These calculated values have been blurred a little, so none is exact

crystal  symmetry  system  theory  remark  result
monoclinic HfO2  P21/c  N on the O site beside a F_O substitution  approximate HSE06  -  binding energy of the pair in charge state 0 -0.04 eV
hexagonal GaN  -  Fe on Ga's site next to interstitial H  approximate HSE06  -  binding energy of the neutral pair 2.05 eV
diamond-cubic Ge  -  C_Ge-Sn_Ge pair  approximate HSE06  -  pair binding energy for a Fermi level at the valence band's top 0.38 eV
4H-SiC  -  V_Si defect next to Ga on the Si sublattice  approximate HSE06  Ga_Si–v_Si(-1) can rearrange into a lower defect; Ga_Si–v_Si can rearrange into a lower defect; v_Si can rearrange into a lower defect  fixed-charge binding energy for Ga_Si(-1) + v_Si(0) → Ga_Si–v_Si(-1) -0.58 eV
2H-AlN  -  nearest-neighbor pair of Zr substituting for Al and C at a N site  approximate HSE06  -  transition level above valence band (+1/0) 0.95 eV
h-BN  P63/mmc  complex of a magnesium atom occupying a boron site and a nitrogen atom occupying a boron site  approximate HSE06  Mg_B–N_B(-2) has rearranged away from the named sites; some electrons of Mg_B–N_B(-2) may be the host's own; the host may rearrange around Mg_B–N_B(-2); the host may rearrange around N_B(-1)  binding energy of the complex formed via Mg_B(-1) + N_B(-1) → Mg_B–N_B(-2) 0.38 eV
α-quartz SiO2  -  carbon atom occupying an oxygen site paired with a Sn_Si substitution  approximate HSE06  C_O–Sn_Si(-2) has rearranged away from the named sites  binding energy associated with C_O(-2) + Sn_Si(0) → C_O–Sn_Si(-2) 1.26 eV
α-Al2O3  R-3c  Ga atom occupying an Al site next to interstitial O  approximate HSE06  the host may rearrange around Ga_Al–O_i(+2)  fixed-charge binding energy (q = +2) 0.09 eV